Task: estimate the ML-DFT-r2SCAN result for Sc2PtIn8 (P4/mmm, #123).
Answer: least unscreened plasma energy over polarisations 3.56 eV

Task: estimate the ML-DFT-r2SCAN result for TcAg2Zn (I4/mmm, #139).
Answer: least unscreened plasma energy over polarisations 4.11 eV